a-Si0.56Hf0.23Y0.14B0.07O0.851N0.696
functional: ML-r2SCAN+rVV10
remark: a learned potential made the glass
ΔE_f: -2.32 eV per atom